Calculated results with some random noise added

Mo atom at an interstitial site with charge 0 in zinc-blende GaAs was studied in approximate r2SCAN (remark: If the spin changes on the way, to 4 unpaired electrons, the barrier in r2SCAN could be as low as 1.26 eV; If the spin changes on the way, to 4 unpaired electrons, the barrier in HSE06 could be as low as 1.27 eV; If the spin changes on the way, to 2 unpaired electrons, the barrier in r2SCAN in the smaller cell could be as low as 1.69 eV), where its hopping barrier for long-range diffusion (in all three dimensions) equals 2.04 eV.
Within approximate HSE06, a nearest-neighbor pair of the Sr vacancy and F replacing an O atom in tetragonal SrTiO3 (remark: sensitive to the host's soft mode; the perfect host can distort, which the reference lacks; the host may rearrange around v_Sr(0)) is found to have a binding energy with pair and constituents neutral of 2.01 eV.
F at an O site next to a N interstitial in monoclinic HfO2 in P21/c was studied in approximate HSE06 (remark: F_O–N_i can rearrange into a lower defect), where its thermodynamic +4/+3 level above the valence band equals 0.93 eV.
Within approximate r2SCAN, interstitial Ge in the 0 charge state in HfSiO4 in I41/amd (zircon-type) (remark: The lowest form's or the saddle's largest moves, in the smaller cell and then in HSE06, add up to over 0.8 Å, so HSE06's value is less sure) is found to have an energy barrier for diffusion (excluding formation) (along [0 0 1]) of 0.27 eV.
Within approximate HSE06, the nearest-neighbour pair of substitutional N on the O site and Sr at a site normally held by Hf in Hf0.5Zr0.5O2 in hafnia's polar orthorhombic form, with Hf and Zr in alternate (001) planes is found to have a thermodynamic -1/-3 level above the valence band of 2.57 eV.
Within approximate HSE06, a complex of Al substituting for Si and N substituting for O in orthorhombic Si2N2O is found to have an association energy for Al_Si(-1) + N_O(0) → Al_Si–N_O(-1) of -0.44 eV.
The first-neighbour pair formed by the Sr_Zr substitutional defect and Ti substituting for Zr in monoclinic ZrO2 was studied in approximate HSE06 (remark: the host may rearrange around Sr_Zr–Ti_Zr(0)), where its 0/-2 level, VBM-referenced equals 1.57 eV.
Within approximate HSE06, S on As's site next to a vacancy of As in CuAu-I ordered InGaAs2 (an ordered alloy) is found to have a binding energy (positive if they attract) (S_As(+1) + v_As(+1) → S_As–v_As(+2)) of 0.07 eV.
Within approximate HSE06, a single As atom replacing N in the first coordination shell of substitutional C on the N site in wurtzite GaN in P63mc is found to have a binding energy (positive if they attract) (between neutral defects) of 0.76 eV.
One S atom in place of a host C atom as a nearest neighbour of Ti substituting for Si in 4H-SiC was studied in approximate HSE06, where its ε(+2/+1) above the valence band maximum equals 1.96 eV.
The 1NN complex of substitutional B on the Si site with the F interstitial in zinc-blende SiGe (an ordered alloy) was studied in approximate HSE06 (remark: B_Si–F_i(0) can rearrange into a lower defect; B_Si–F_i can rearrange into a lower defect; B_Si(-1) can rearrange into a lower defect; F_i(+1) can rearrange into a lower defect; F_i can rearrange into a lower defect), where its binding energy (positive if they attract) (B_Si(-1) + F_i(+1) → B_Si–F_i(0)) equals 0.95 eV.
Within approximate r2SCAN, Cl on O moving with a neighbouring V_O [+3] in bixbyite Sc2O3 is found to have a migration barrier (in all three dimensions) of 1.91 eV.
A single C interstitial in the first coordination shell of a single Al atom replacing C in C in Fd-3m was studied in approximate HSE06, where its ε(0/-1) above the valence band maximum equals 2.65 eV.
The first-neighbour pair formed by the C_O substitutional defect and a single N atom replacing O in α-Al2O3 was studied in approximate HSE06, where its E_C − ε(-1/-2) equals 3.04 eV.
Within approximate HSE06, the O_As-Si_Al pair in zinc-blende AlAs in F-43m is found to have a transition level below conduction band (+2/+1) of 1.91 eV.
Within approximate HSE06, the 1NN complex of B occupying one Mg site with the F_O substitutional defect in MgO in Fm-3m (remark: B_Mg–F_O can rearrange into a lower defect) is found to have an equilibrium binding energy at the valence band's top of 0.39 eV.
Within approximate HSE06, Li substituting for Zn directly beside the In vacancy in crystalline InGaZnO4, with Ga and Zn ordered in rows (remark: Li_Zn–v_In(0) can rearrange into a lower defect; the host may rearrange around Li_Zn–v_In(0); Li_Zn–v_In can rearrange into a lower defect; the host may rearrange around v_In(0)) is found to have a binding energy (positive if they attract) (between neutral defects) of 1.01 eV.
Within approximate HSE06, one Ag atom in place of a host Zn atom in the first coordination shell of a vacant Zn site in zinc-blende ZnS in F-43m (remark: Ag_Zn–v_Zn(+1) can rearrange into a lower defect; the host may rearrange around Ag_Zn–v_Zn(+1); the host may rearrange around Ag_Zn–v_Zn(0); Ag_Zn–v_Zn can rearrange into a lower defect) is found to have a (+1/0) level measured from the valence band maximum of 0.55 eV.
Within approximate HSE06, a complex of carbon replacing a silicon atom and a missing silicon atom in β-Si3N4 (remark: the host may rearrange around C_Si–v_Si(-2); C_Si–v_Si(-4) may not be converged; C_Si–v_Si can rearrange into a lower defect) is found to have a depth of the -2/-4 level below the CBM of 2.22 eV.
Within approximate HSE06, the first-neighbour pair formed by the P-on-Si substitution and the O vacancy in α-quartz SiO2 in P3221 (remark: P_Si–v_O(+3) may not be converged) is found to have a charge-conserving binding energy for P_Si(+1) + v_O(+2) → P_Si–v_O(+3) of -2.02 eV.
Within approximate r2SCAN, As in interstitial configuration carrying total charge -1 in CaF2 in Fm-3m (fluorite-type) is found to have a migration energy (within the (1 1 1) plane) of 0.4 eV.
Within approximate HSE06, B on Al's site next to Hf on Al's site in 2H-AlN is found to have a neutral complex dissociation energy of 0.86 eV.
Within approximate r2SCAN, interstitial As atoms, q = +1 in bulk hexagonal BN (unpaired electrons: 2) is found to have an activation energy for migration (within the (0 0 1) plane) of 0.34 eV.
Within approximate r2SCAN, Ge migration by the vacancy mechanism in Ta in Im-3m (bcc, on Ta's site, paired with a vacancy of Ta) is found to have a long-range migration barrier (in all three dimensions) of 1.15 eV.
The 1NN complex of N occupying one O site with Ga at a site normally held by In in bixbyite In2O3 was studied in approximate HSE06, where its binding energy of the -1 complex equals 0.08 eV.
Within approximate HSE06, a nearest-neighbor pair of Hf replacing a La atom and Hf at a La site in hexagonal La2O3 in P-3m1 is found to have a +2/0 level relative to the VBM of 4.57 eV.
A complex of one O atom in place of a host P atom and substitutional S on the P site at nearest-neighbour separation in cubic InP in F-43m was studied in approximate HSE06 (remark: the host may rearrange around O_P–S_P(0)), where its +2/0 charge-state transition energy above the VBM equals 1.26 eV.
Mg on Al's site next to a vacancy of La in rhombohedral LaAlO3 in R-3c was studied in approximate HSE06, where its -3/-4 transition level relative to the CBM (downward) equals 4.67 eV.
Within approximate r2SCAN, diffusing Ag interstitials with charge +1 in BeO (wurtzite) (remark: In r2SCAN a form with the displaced host atom further from the guest, or the host further rearranged, lies up to 0.2 eV below the lowest compact form) is found to have a kinetic barrier to long-range diffusion (within the (0 0 1) plane) of 0.99 eV.
A complex of the W vacancy and the Nb-on-W substitution at nearest-neighbour separation in 2H-WSe2 in P63/mmc was studied in approximate HSE06, where its ε(-2/-3) − E_V equals 0.77 eV.
Within approximate HSE06, Na on Cd's site next to a vacancy of Cd in zinc-blende CdTe in F-43m is found to have a binding energy (attraction positive) for Na_Cd(-1) + v_Cd(0) + h⁺ → Na_Cd–v_Cd(0) of 0.58 eV.
The Fe_Ga-N_O pair in beta-Ga2O3 was studied in approximate HSE06, where its binding energy (positive if they attract) (Fermi level at the conduction band's bottom) equals -0.22 eV.